Estimates, from a fitted model

# ML-estimated band gap [eV]; ML-estimated atomic volume [Å³ per atom]; ML-estimated dielectric constant ε_∞; ML-estimated formation energy [eV/atom]; ML-estimated static dielectric constant
LaBa0.5Mn0.5O3: 1.96 14.34 4.90 -3.1 24.7
Cd<sub>2</sub>YbAs<sub>2</sub>: 0.66 23.9 14.1 -0.66 22.3
Cu2GePd0.9Ni0.1S4: 1.45 18.63 10.3 -0.42 13.0
AgNbS2O7: 3.01 13.74 3.93 -1.6 16.3
Y<sub>12</sub>Eu<sub>2</sub>Se<sub>12</sub>S<sub>9</sub>: 1.79 25.1 6.6 -2.3 15.0
Nb<sub>3</sub>KS<sub>8</sub>: 1.32 22.9 7.8 -1.1 20.5
NbLa<sub>2</sub>NaO<sub>6</sub> (P2<sub>1</sub>/c): 3.93 13.84 4.27 -3.3 24.8
Pb<sub>0.9</sub>Cd<sub>0.1</sub>Te: 0.35 33.0 28.7 -0.36 324
Zn0.14Cd0.86S: 2.54 24.3 5.2 -0.8 8.6
Li<sub>4.2</sub>Ga<sub>0.8</sub>TeO<sub>6</sub>: 4.74 9.24 3.21 -2.1 11.4
Al0.2Au0.8Cl3: 2.02 27.1 3.96 -0.62 4.38
Sb<sub>2</sub>Tl<sub>3</sub>CuSe<sub>12</sub> (P2<sub>1</sub>/c): 0.99 27.5 10.2 -0.21 26.0
Ag<sub>2</sub>BaBi<sub>0.08</sub>S<sub>4</sub>Sn<sub>0.92</sub>: 1.78 24.9 6.0 -0.9 12.7
Ca<sub>2</sub>FeO<sub>6</sub>W: 1.37 11.72 4.82 -2.7 21.1
Zn<sub>8</sub>Y<sub>6</sub>Ge<sub>3</sub>O<sub>23</sub>: 4.49 12.50 3.51 -2.7 11.9
CuGa0.67In0.33Te2: 1.18 27.8 9.7 -0.35 12.1
BiBr<sub>3</sub>O<sub>9</sub> (P2<sub>1</sub>/c): 3.83 15.69 4.03 -0.20 14.3
SiHgS3: 2.65 22.9 6.1 -0.59 13.1
In<sub>0.68</sub>Ga<sub>0.32</sub>As: 0.60 26.1 12.0 -0.32 14.6
Mg<sub>0.5</sub>Ta<sub>0.95</sub>Nb<sub>0.05</sub>O<sub>3</sub>: 4.17 11.35 4.58 -3.1 30.2
GdNa<sub>3</sub>F<sub>6</sub>: 8.67 13.92 1.93 -3.6 6.7
Ba3AlTe4Cl: 2.55 35.7 5.4 -1.8 11.7
Cs<sub>2</sub>Os<sub>0.6</sub>Pt<sub>0.4</sub>Cl<sub>6</sub>: 1.69 29.9 3.25 -1.5 5.4
Bi<sub>3</sub>Ga<sub>2</sub>Tl<sub>5</sub>S<sub>13</sub>: 1.45 26.3 8.2 -0.42 33.4
HgS<sub>4</sub>V<sub>1.3</sub>Fe<sub>0.7</sub>: 0.61 19.55 11.3 -0.71 20.7
Cd<sub>4</sub>As<sub>2</sub>F<sub>3</sub>: 1.44 18.93 7.5 -1.2 17.7
BeAl<sub>1.98</sub>Cr<sub>0.02</sub>O<sub>4</sub>: 7.47 8.17 2.96 -3.4 8.5
CrAl<sub>0.25</sub>Bi<sub>0.75</sub>O<sub>4</sub>: 1.90 13.80 5.4 -1.8 22.0
AlAg7Te5: 0.91 25.3 9.4 -0.24 14.1
Cu<sub>0.75</sub>Na<sub>0.2</sub>CrTeSe: 0.48 21.5 11.9 -0.51 16.0
Nb<sub>2</sub>K<sub>3</sub>Se<sub>11</sub>Si: 1.59 27.9 6.0 -0.9 10.9
KLaAl<sub>0.2</sub>Ge<sub>0.8</sub>S<sub>4</sub>: 3.40 26.0 4.80 -1.6 11.1